ML-r²SCAN+U predicts that trigonal Co1 H2 Mo1 O4 (P-3m1) has an effective mass of electrons of 3.3 m0.
ML-r²SCAN+U gives triclinic Ge1 O7 P1 Zr2 (P1) an effective mass of electrons of 4.2 m0.
an ML model of a learned potential predicts that Si0.69Sr0.31OxNy glass (N/(N+O) = 0.14) has a ρ of 3.15 g/cm³.
ML-DFT (r2SCAN) predicts that orthorhombic As4 Ir4 Sc7 Y1 (Ama2) has an unscreened plasma frequency of 2.21 eV.